According to ML-DFT-r2SCAN, trigonal BaSm6GeRhO15 (space group P312) has a me* along c of 15.2 mₑ.

At the ML-DFT-r2SCAN level, tetragonal TiCo2AlN (space group P4/mmm) shows a Young's modulus E of 314 GPa.

At the ML-DFT-r2SCAN level, orthorhombic ScMnGe2 (space group Cmcm) shows a second-order elastic constant C33 of 176 GPa.

At the ML-DFT-r2SCAN level, monoclinic Cd5Fe3Pd16Au15Se (space group C2/m) shows a ħω_p (intraband, unscreened) of 3.96 eV.

According to ML-DFT-r2SCAN, tetragonal Sr2YSc (space group P4mm) has a −Re(ε)/Im(ε) at a wavelength of 633 nm of 0.57.

According to ML-DFT-r2SCAN, Mo2Al5 (space group P4/mbm) has a phonon free energy Fph(600 K) of -88 meV per atom.

According to ML-r²SCAN shifted to the HSE06 gap+SOC, Sr12Ge3Te3Br2F4 (space group P2/m) has a lowest photon energy with direct absorption coefficient α_dir ≥ 10 μm⁻¹ of 1.59 eV.

At the ML-DFT-r2SCAN level, trigonal Li2PbSiO4 (space group P3_121) shows a total infrared intensity of 5580 km/mol.